Estimates only: a machine-learned model predicted what each named method would give, and no value below is a calculation or measurement. Some random noise has been added.

As for the 1NN complex of Br at a site normally held by Si with one Al atom in place of a host Ge atom in SiGe, the complex binding energy (sum of the two neutral formation energies minus that of the neutral pair) with ML-estimated HSE06 comes out at 1.98 eV.
If you need the total cluster binding energy for a monovacancy with two Se and one S substituted in its first shell in Si (remark: all defects neutral), ML-estimated HSE06 gives 8.1 eV.
The short answer is that the ML-estimated HSE06 neutral binding energy (referenced to the two isolated neutral defects, positive if pairing is favoured) for the Mn_Si substitutional defect adjacent to the Ta_i defect in Si (Fd-3m) is 2.5 eV.
Estimated binding energy for a single Au atom replacing Ge adjacent to Sc substituting for Si in SiGe, ordered as zinc blende (the real alloy is random) (remark: all defects neutral) (ML-estimated HSE06): 1.17 eV.
For the neutral-state binding energy of a single H atom replacing Si adjacent to Sn at a site normally held by Ge in SiGe, ML-estimated HSE06 yields 0.9 eV.
The value we adopt for the ML-estimated HSE06 neutral binding energy (referenced to the two isolated neutral defects, positive if pairing is favoured) of Ti on the Ge sublattice immediately neighbouring Si on a host lattice site in Ge is 0.2 eV.
[ML-estimated HSE06] The complex binding energy (sum of the two neutral formation energies minus that of the neutral pair) for the nearest-neighbour pair of one Sb atom in place of a host Ge atom and substitutional C in Ge (Fd-3m) is about 0.31 eV.
Property: binding energy (drop in energy from two distant neutral defects to one neutral pair); system: a single Cu atom replacing Ge directly beside Cr substituting for Ge in SiGe, ordered as zinc blende (the real alloy is random); ML-estimated HSE06 value: 0.7 eV.
Based on ML-estimated HSE06, the trap binding energy (last interstitial only, all species neutral, positive if trapped) for a single Li interstitial trapped by the dopant-decorated vacancy Zn2V in germanium is estimated at 1.8 eV.
For the vacancy-centred AsP2V cluster in Ge (Fd-3m), the total binding energy (neutral cluster relative to all its separate neutral parts, positive if bound) expected from ML-estimated HSE06 is 4.8 eV.
